| crystal | method | remark | barrier height for electrons going from the first layer to the second layer [eV] |
|---|---|---|---|
| β-Al0.5Ga1.5O3/β-Al1.25In0.25Ga0.5O3 on β-Al1.25In0.5Ga0.25O3(−201) | an ML model of a dielectric-dependent hybrid with spin–orbit coupling | this method failed a lab check | 0.46 |